Machine-learning estimates, not calculations

Formula	Case	Method	Result
4H-SiC	Pd at a site normally held by C in the first coordination shell of Au substituting for C	ML-estimated HSE06	binding energy associated with Au_C(+1) + Pd_C(+2) → Au_C–Pd_C(+3) 0.45 eV
monoclinic Ga2O3	Ge_Ga-Ga_i complex	surrogate HSE06	binding energy (positive if they attract) (Ge_Ga(+1) + Ga_i(+3) → Ge_Ga–Ga_i(+4)) -1.07 eV